* Sr₃B₂N₄ (No. 65), (010)-oriented surface: ML-DFT-r2SCAN ionization potential (IP) 2.9 eV
* SrVO₃ in contact with Ga₂AsSb(001): ML-DFT-r2SCAN interfacial energy σ -0.3 J/m^2
* amorphous Si84Y12Li4 oxynitride with 10% N: ML-DFT-r2SCAN (remark: a learned potential made the glass) static dielectric constant 5.8
* monolayer WSi2N4 on V(110): ML-r²SCAN+rVV10 unrelaxed separation energy per unit area 1.1 J/m^2
* Pa (No. 229), dilute Ga impurity: ML-DFT-r2SCAN solution energy referenced to the solute's elemental chemical potential -0.6 eV
* ordered Cd₀.₇₅Zn₀.₂₅Te (No. 215), Li replacing Zn, in the growth that favours it most: ML-r²SCAN+rVV10 with HSE06 band edges (remark: further charges may be stable) defect formation energy with EF halfway between the VBM and CBM 0.0 eV
* amorphous cobalt-zirconium-boron (66 at.% Co, 16 at.% Zr and 18 at.% B): ML-DFT-r2SCAN (remark: a learned potential made the glass) mass density ρm 8.0 g/cm^3
* La2CuIn3 (Amm2): ML-DFT-r2SCAN unscreened plasma frequency 2.6 eV
* Ca2Si7Ge7N20 (Pm): ML-DFT-r2SCAN (remark: without LO-TO splitting) highest optical phonon frequency at Γ 1108 cm-1
* amorphous nickel-cobalt-iron-boron (38 at.% Ni, 29 at.% Co, 25 at.% Fe and 8 at.% B): ML-DFT-r2SCAN (remark: a learned potential made the glass) energy of formation from the elements 0.0 eV atom⁻¹
* YNbO4 (I41/a), Zr on Y's site: ML-r²SCAN with HSE06 band edges (remark: further charges may be stable) (+1/0) charge transition level above the VBM 4.4 eV
* ordered MgTe₀.₂₅Se₀.₇₅ (No. 215), Se antisite on the Te site: ML-DFT-HSE06 (remark: further charges may be stable) (+1/0) charge transition level above the VBM 0.1 eV